# Surrogate-model predictions for known or invented materials (not first-principles results)

[ML-r²SCAN with HSE06 band edges] GaAs(001) contacted by ErGa2 (remark: this method failed a lab check; 4f levels left out): electron Schottky barrier = 0.40 eV
[ML-DFT-r2SCAN] amorphous Al52Re41Ta7 oxide (remark: a learned potential made the glass): static dielectric constant = 8.0
[ML-DFT-r2SCAN] diamond(001) contacted by AuGa2: interface energy per unit area = 4.03 J/m²
[ML-DFT-PBEsol] Ca3 Ga4 (No. 71): electrical resistivity at 300 K = 45.9 μΩ·cm
[ML-DFT-r2SCAN] Fe2 Ir9 Mn4 Ti3 Zn6 (No. 164), Mn_Ir–Ir_Mn double antisite, charge: 0: E_f (close antisite pair) = -0.04 eV
[ML-DFT-HSE06] YZn3P3 (P63/mmc), interstitial P (remark: further charges may be stable): (+1/0) level relative to the valence band maximum = 0.32 eV
[ML-r²SCAN+rVV10] Ta–As–Se glass (31 at.% Ta, 27 at.% As and 42 at.% Se) (remark: a learned potential made the glass): E-modulus = 48.9 GPa
[ML-r²SCAN+rVV10 with HSE06 band edges] Sb2 Se3 (No. 12), selenium-on-antimony antisite defect (remark: further charges may be stable): (0/-1) level relative to the valence band maximum = 0.35 eV